Estimated by a model fitted to DFT

- Pd(001) on SiO2(001) (α-cristobalite structure): estimated r2SCAN+rVV10 (remark: this method failed a lab check: a work of adhesion's change between two substrates) separation work 1.7 J/m2
- trigonal SiO₂ (011̄1)/MgSb₂O₆ (001): estimated r2SCAN+rVV10 ideal work of separation (W_sep) 2.17 J/m2
- Fm-3m NdTe(100) on C2/m Ta2Te3(20-1): estimated r2SCAN+rVV10 ideal work of separation (W_sep) 0.75 J/m2
- I4/mmm BaO2(110) on Pnma Ca2Ge(100): estimated r2SCAN+rVV10 ideal work of separation (W_sep) 0.98 J/m2
- Ir₄Si₅ (001)/Ge₂As₂Te₅ (0001): estimated r2SCAN+rVV10 (remark: this method failed a lab check: work of separation) ideal work of separation (W_sep) 1.01 J/m2
- LaSn₃ (111)/Y₂BiO₂ (101): estimated r2SCAN+rVV10 ideal work of separation (W_sep) 0.92 J/m2
- Fm-3m AcH2(111) on P-3m1 Ni2In3(0001): estimated r2SCAN+rVV10 ideal work of separation (W_sep) 2.14 J/m2
- HfMo₂ (111)/V₅Si₃ (101): estimated r2SCAN+rVV10 ideal work of separation (W_sep) 5.38 J/m2
- CrO₂ (100)/MgAu (100): estimated r2SCAN+rVV10 ideal work of separation (W_sep) 2.77 J/m2
- Sr₃P₂O₈ (0001)/SiC₂N₄ (111): estimated r2SCAN+rVV10 ideal work of separation (W_sep) 1.18 J/m2
- TiW (100) [bcc (100)]/TaN (112̄0) [P6̄2m]: estimated r2SCAN+rVV10 ideal work of separation (W_sep) 4.16 J/m2
- ferroelectric orthorhombic ZrO₂ (100)/Ar (110): estimated r2SCAN+rVV10 ideal work of separation (W_sep) 0.2 J/m2
- Ru₂B₃ (101̄2)/MoSe₂ (0001): estimated r2SCAN+rVV10 (remark: this method failed a lab check: work of separation) ideal work of separation (W_sep) 0.93 J/m2
- Fd-3m YIr2(110) on Fm-3m SrSe(100): estimated r2SCAN+rVV10 (remark: this method failed a lab check: work of separation) ideal work of separation (W_sep) 1.55 J/m2
- Al (111) bonded to MgSiN₂ (100): estimated r2SCAN+rVV10 (remark: this method failed its lab check) separation work 1.87 J/m2
- ZrB₂ (101̄1)/Li₃As (0001): estimated r2SCAN+rVV10 (remark: this method failed a lab check: work of separation) ideal work of separation (W_sep) 1.42 J/m2
- NiB (111)/BaH₂ (100): estimated r2SCAN+rVV10 (remark: this method failed a lab check: work of separation) ideal work of separation (W_sep) 1.71 J/m2
- NiAl (110) bonded to B₂O₃ (011̄1): estimated r2SCAN+rVV10 (remark: this method failed a lab check: a work of adhesion's change between two substrates) separation work 0.54 J/m2
- tetragonal BaTiO₃ (110)/perovskite CaSnO₃ (010): estimated r2SCAN+rVV10 ideal work of separation (W_sep) 1.5 J/m2
- Im-3m Ra(100) on F-43m ZnS(110): estimated r2SCAN+rVV10 (remark: this method failed a lab check: work of separation) ideal work of separation (W_sep) 0.7 J/m2
- La₂BiO₂ (101)/ZnAl₂S₄ (110): estimated r2SCAN+rVV10 (remark: this method failed a lab check: work of separation) ideal work of separation (W_sep) 1.2 J/m2
- YGe₃ (010)/bcc W (100): estimated r2SCAN+rVV10 ideal work of separation (W_sep) 4.34 J/m2
- P6/mmm LaZn5(10-10) on I4/mmm In(001): estimated r2SCAN+rVV10 ideal work of separation (W_sep) 1.81 J/m2
- P4/mmm TiAl(101) on Ama2 Sr2GeSe4(010): estimated r2SCAN+rVV10 (remark: this method failed a lab check: work of separation) ideal work of separation (W_sep) 1.3 J/m2
- Cu₂MgSiS₄ (110)/ScN (100): estimated r2SCAN+rVV10 ideal work of separation (W_sep) 0.61 J/m2
- TmIn₃ (100)/PbTe (100): estimated r2SCAN+rVV10 (remark: this method failed a lab check: work of separation) ideal work of separation (W_sep) 1.26 J/m2
- ThN (100)/KH (110): estimated r2SCAN+rVV10 (remark: this method failed a lab check: work of separation) ideal work of separation (W_sep) 0.59 J/m2
- Fd-3m LuRh2(110) on Pm-3m HoHg(110): estimated r2SCAN+rVV10 ideal work of separation (W_sep) 3.32 J/m2
- Ru₅Si₃ (110)/InGaP₂ (100) [zincblende (110)]: estimated r2SCAN+rVV10 (remark: this method failed a lab check: work of separation) ideal work of separation (W_sep) 2.89 J/m2
- V₂C (110)/Mo₂C (010): estimated r2SCAN+rVV10 ideal work of separation (W_sep) 5.68 J/m2
- Pa-3 CuS2(100) on C2/m SrBi2O4(100): estimated r2SCAN+rVV10 (remark: this method failed a lab check: work of separation) ideal work of separation (W_sep) 0.34 J/m2
- P63/mmc Tc(0001) on P-3m1 SrMg2Bi2(10-11): estimated r2SCAN+rVV10 (remark: this method failed a lab check: work of separation) ideal work of separation (W_sep) 1.59 J/m2